Estimated by a model fitted to DFT

According to surrogate r2SCAN+rVV10, a film of FePd(001) on Nb3B4(001) has an ideal work of separation of 5.14 J/m².
At the surrogate r2SCAN+rVV10 level, a film of Bi12SiO20(100) on GeAsSe(001) shows an ideal work of separation of 0.39 J/m².
According to surrogate r2SCAN+rVV10, Pmmn Cu3Al(001) on C2/c LaNbO4(110) (remark: this method failed a lab check: work of separation) has an ideal work of separation of 1 J/m².
At the surrogate r2SCAN+rVV10 level, a film of CuTe(001) on Ir2P(110) shows an ideal work of separation of 1.31 J/m².
According to surrogate r2SCAN+rVV10, Pm-3m ErMg(100) on I4/mcm Mo2B(001) has an ideal work of separation of 3.88 J/m².
At the surrogate r2SCAN+rVV10 level, a film of Nb2AlC(0001) on WSi2(101) shows an ideal work of separation of 4.52 J/m².
At the surrogate r2SCAN+rVV10 level, a film of CaTi2O4(001) on cubic TaN(100) shows an ideal work of separation of 1.92 J/m².
According to surrogate r2SCAN+rVV10, a film of AlGaAs2(001) [zincblende (100)] on Sr3Ti2O7(001) has an ideal work of separation of 1.18 J/m².
According to surrogate r2SCAN+rVV10, a film of ZrGe2(010) on TaN(10-11) [P-62m] has an ideal work of separation of 2.94 J/m².
According to surrogate r2SCAN+rVV10, Fm-3m Th(100) on Pbam Ti9Se2(010) has an ideal work of separation of 2.54 J/m².
At the surrogate r2SCAN+rVV10 level, a film of La2Si2O7(011) on SnO(001) shows an ideal work of separation of 0.32 J/m².
At the surrogate r2SCAN+rVV10 level, Fm-3m CoSi2(110) on Fm-3m AcH2(111) shows an ideal work of separation of 2.22 J/m².
At the surrogate r2SCAN+rVV10 level, the Ta2Si(101)–TiN(001) interface (remark: this method has passed no lab check, and failed one on pairs that react) shows an ideal work of separation of 3.01 J/m².
According to surrogate r2SCAN+rVV10, a film of Ta3AlC2(0001) on Pt(111) has an ideal work of separation of 6.1 J/m².
At the surrogate r2SCAN+rVV10 level, F-43m BAs(110) on Pnma SnSe(100) shows an ideal work of separation of 0.4 J/m².
According to surrogate r2SCAN+rVV10, Pm-3n V3Sn(100) on P63mc Ru7B3(10-10) has an ideal work of separation of 5.31 J/m².
According to surrogate r2SCAN+rVV10, a film of Co2MnSi(110) on Pt2Si(101) has an ideal work of separation of 3.16 J/m².
At the surrogate r2SCAN+rVV10 level, a film of ScTe(10-10) on HfTe2(0001) shows an ideal work of separation of 0.22 J/m².
At the surrogate r2SCAN+rVV10 level, a film of Ag(111) on PaAs(100) shows an ideal work of separation of 1.68 J/m².
According to surrogate r2SCAN+rVV10, a film of Ta(110) on CuBS2(101) (remark: this method failed a lab check: work of separation) has an ideal work of separation of 3.04 J/m².
According to surrogate r2SCAN+rVV10, a film of BaZnOS(110) on HfSe2(0001) has an ideal work of separation of 0.46 J/m².
At the surrogate r2SCAN+rVV10 level, a film of HoHg(100) on K3OI(100) (remark: this method failed a lab check: work of separation) shows an ideal work of separation of 1.72 J/m².
At the surrogate r2SCAN+rVV10 level, a film of Hf2Ge(101) on HfSiO4(110) (remark: this method failed a lab check: work of separation) shows an ideal work of separation of 1.24 J/m².
At the surrogate r2SCAN+rVV10 level, a film of MoP(10-10) on LuVO4(110) (remark: this method failed a lab check: work of separation) shows an ideal work of separation of 0.6 J/m².
At the surrogate r2SCAN+rVV10 level, a film of BaMoO3(110) on CoGe2(201) shows an ideal work of separation of 1.1 J/m².
According to surrogate r2SCAN+rVV10, a film of CuPN2(110) on YCuS2(100) has an ideal work of separation of 1.22 J/m².
According to surrogate r2SCAN+rVV10, a film of NdHg(110) on V3Si(110) has an ideal work of separation of 3.04 J/m².
At the surrogate r2SCAN+rVV10 level, the PbF2(111)–Ag(001) interface (remark: this method failed a lab check: a work of adhesion's change between two substrates) shows an ideal work of separation of 0.58 J/m².
At the surrogate r2SCAN+rVV10 level, a film of TaS2(0001) on rhombohedral MoS2(0001) (remark: this method failed a lab check: work of separation) shows an ideal work of separation of 0.39 J/m².
According to surrogate r2SCAN+rVV10, a film of Ti3O(10-10) on BeO(0001)B (remark: this method failed a lab check: work of separation) has an ideal work of separation of 2.32 J/m².
At the surrogate r2SCAN+rVV10 level, Fd-3m TiW(110) [bcc (110)] on I4/mcm Zr2Ni(110) shows an ideal work of separation of 3.77 J/m².
At the surrogate r2SCAN+rVV10 level, a film of Ti(0001) on hexagonal MoS2(0001) (remark: this method failed a lab check: work of separation) shows an ideal work of separation of 2.14 J/m².